Surrogate-model predictions

According to ML-predicted HSE06, the Al_Hf-Ni_Hf complex in monoclinic HfO2 (space group P21/c) (remark: shallow levels aren't counted) has a 0/-1 thermodynamic level (from VBM) of 1.24 eV.